Surrogate-model predictions

surrogate r2SCAN+rVV10 run on Cmcm YSi(111) on P212121 Ag2GeO3(001) (remark: this method failed a lab check: work of separation) finished: work of separation = 2.45 J/m²
surrogate r2SCAN+rVV10 run on Nb3Te(111) (Pm-3n) grown on UO2F2(0001) (R-3m) (remark: this method failed a lab check: work of separation) finished: work of separation = 1.99 J/m²
surrogate r2SCAN+rVV10 run on Pa-3 CuS2(100) on P63/mmc PtSb(10-10) finished: work of separation = 0.5 J/m²
surrogate r2SCAN+rVV10 run on P63/mmc Hf(0001) on Fm-3m K2SiF6(111) (remark: this method failed a lab check: work of separation) finished: work of separation = 0.42 J/m²
surrogate r2SCAN+rVV10 run on Ca2SiO4(100) (Pnma) grown on FeP2(010) (Pnnm) finished: work of separation = 0.78 J/m²
surrogate r2SCAN+rVV10 run on HfW2(100) (Fd-3m) grown on NaRhO2(0001) (R-3m) (remark: this method failed a lab check: work of separation) finished: work of separation = 1.12 J/m²
surrogate r2SCAN+rVV10 run on In(101) on a Mo2B(101) substrate (remark: this method has passed no lab check, and failed one on pairs that react) finished: work of separation = 2.69 J/m²
surrogate r2SCAN+rVV10 run on RuAl(110) on an Al-terminated Ti2AlN(0001) substrate (remark: this method has passed no lab check, and failed one on pairs that react) finished: work of separation = 4.09 J/m²
surrogate r2SCAN+rVV10 run on R-3m RbSmO2(0001) on P63mc InN(11-20) finished: work of separation = 0.53 J/m²
surrogate r2SCAN+rVV10 run on P-3m1 Ta2C(0001) on I4/mmm NbPd3(112) finished: work of separation = 4.87 J/m²
surrogate r2SCAN+rVV10 run on CuSe2(010) (Pnnm) grown on Ni3N(11-21) (P6322) finished: work of separation = 1.99 J/m²
surrogate r2SCAN+rVV10 run on Cmcm YGe(001) on Pm-3m MgAu(110) finished: work of separation = 1.6 J/m²
surrogate r2SCAN+rVV10 run on YSe(100) (Fm-3m) grown on PbS(100) (Fm-3m) (remark: this method failed a lab check: work of separation) finished: work of separation = 1.14 J/m²
surrogate r2SCAN+rVV10 run on BaNb7O9(001) (P4/mmm) grown on LaSe(100) (Fm-3m) finished: work of separation = 2.36 J/m²
surrogate r2SCAN+rVV10 run on Tm(10-11) (P63/mmc) grown on FeRh(111) (Pm-3m) finished: work of separation = 3.75 J/m²
surrogate r2SCAN+rVV10 run on Ta2N(10-10) (P-31m) grown on V2C(110) (Pbcn) finished: work of separation = 5.07 J/m²
surrogate r2SCAN+rVV10 run on Sn(101) (I41/amd) grown on Y2O3(110) (Ia-3) (remark: this method failed a lab check: work of separation) finished: work of separation = 0.85 J/m²
surrogate r2SCAN+rVV10 run on ZrSi(001) (Cmcm) grown on SrTl(111) (Pm-3m) finished: work of separation = 1.69 J/m²
surrogate r2SCAN+rVV10 run on TlF(001) (Pbcm) grown on Rb2O(111) (Fm-3m) finished: work of separation = 0.5 J/m²
surrogate r2SCAN+rVV10 run on Na(110) on YAlO3(100) (orthorhombic perovskite structure) (remark: this method failed a lab check: a work of adhesion's change between two substrates) finished: work of separation = 0.71 J/m²
surrogate r2SCAN+rVV10 run on F-43m BP(111)B on P-3m1 Hf2N2S(0001) finished: work of separation = 1.24 J/m²
surrogate r2SCAN+rVV10 run on P-6m2 WN(0001) on C2/m CuAl(10-1) finished: work of separation = 4.7 J/m²
surrogate r2SCAN+rVV10 run on Ir2Si(001) (Pnma) grown on ZnO(10-10) (P63mc) (remark: this method failed a lab check: work of separation) finished: work of separation = 1.75 J/m²
surrogate r2SCAN+rVV10 run on Fm-3m Co(100) on Pnma Cr3C2(101) finished: work of separation = 4.46 J/m²
surrogate r2SCAN+rVV10 run on Pnma Pt3Ge2(100) on Fm-3m CeO2(111) (remark: this method failed a lab check: work of separation) finished: work of separation = 1.35 J/m²
surrogate r2SCAN+rVV10 run on CoAl(110) on a ZrSi(210) substrate (remark: this method has passed no lab check, and failed one on pairs that react) finished: work of separation = 3.16 J/m²
surrogate r2SCAN+rVV10 run on VB2(10-11) (P6/mmm) grown on NbSi2(0001) (P6222) finished: work of separation = 3.48 J/m²
surrogate r2SCAN+rVV10 run on V2GaC(10-10) (P63/mmc) grown on BaO2(110) (I4/mmm) (remark: this method failed a lab check: work of separation) finished: work of separation = 0.45 J/m²
surrogate r2SCAN+rVV10 run on VB(111) (Cmcm) grown on Ta(100) (Im-3m) finished: work of separation = 5.05 J/m²
surrogate r2SCAN+rVV10 run on In(101) (I4/mmm) grown on LuN(100) (Fm-3m) (remark: this method failed a lab check: work of separation) finished: work of separation = 0.89 J/m²
surrogate r2SCAN+rVV10 run on Sr(111) on a PbO(001) substrate (remark: this method failed a lab check: a work of adhesion's change between two substrates) finished: work of separation = 0.43 J/m²
surrogate r2SCAN+rVV10 run on TiCoSb(110) (F-43m) grown on SnF4(001) (I4/mmm) finished: work of separation = 1.33 J/m²